BaB₂MoO₆ (C2/c) by ML-r²SCAN -> elastic constant C11 192 GPa
RuPt₃ (P4/nmm) by ML-r²SCAN -> elastic constant C11 463 GPa
Lu₂SnO₄ (P2₁2₁2₁) by ML-r²SCAN -> elastic constant C11 159 GPa
CaMgNi₂Al₄ (Amm2) by ML-r²SCAN -> elastic constant C11 152 GPa
Sb₅Al₃ (C2/m) by ML-r²SCAN -> elastic constant C11 70 GPa
CaY₂O₂ (I4/mmm) by ML-r2SCAN+rVV10 -> elastic constant C11 109 GPa
Ta₃VIr₂ (Cmmm) by ML-r²SCAN -> elastic constant C11 387 GPa
Cu₂CdHfS₄ (P-42m) by ML-r²SCAN -> elastic constant C11 84 GPa
Rh₅Ir (Cmmm) by ML-r²SCAN -> elastic constant C11 501 GPa
Pd9Au2Hg2InSb2 (P4mm) by ML-r²SCAN -> elastic constant C11 176 GPa
Na₂Ag₃O₁₀F₁₅ (P312) by ML-r2SCAN+rVV10 -> elastic constant C11 25 GPa
Ag₂Zn₃F₈ (C2/m) by ML-r2SCAN+U -> elastic constant C11 72 GPa